crystal & space group & case & theory & remark & result \\
\hline
TiZrAg$_8$B$_2$ & P6/mmm & - & ML-DFT-r2SCAN & probably metallic, and in good metals electrons carry most of the heat & minimum lattice thermal conductivity 0.770 W/(m K) \\
BaNi8Ge4 & I4/m & - & ML-DFT-r2SCAN & - & interband ε2 (1.25 eV) 29.2 \\
In$_2$(HfN$_2$)$_3$ & Imma & - & ML-DFT-r2SCAN & - & elastic constant (C33) 305 GPa \\
CdCrO$_4$ & Pnma & - & ML-r2SCAN, of the electrons alone, at long wavelengths & - & refractive index 2.00 \\
SrMg2As2 & Pnma & Mg on As's site, in the growth that favours it most & ML-r2SCAN with HSE06 band edges & further charges may be stable & formation energy with Fermi level at valence band top (charge -1) 3.68 eV \\
AuGe & Pnma & - & ML-DFT-r2SCAN & - & daylight through a 10 nm film 14.8 % \\
K$_2$ZrV$_2$S$_8$ & P$\bar{3}$ & - & ML-DFT-r2SCAN & - & cohesive energy 4.46 eV/atom \\
ScAlO$_3$ & Pbca & Co$_{\mathrm{Sc}}$ center, under the most favorable growth conditions for the defect & ML-r2SCAN+rVV10 with HSE06 band edges & further charges may be stable & formation energy with Fermi level at valence band top (charge -1) 3.78 eV \\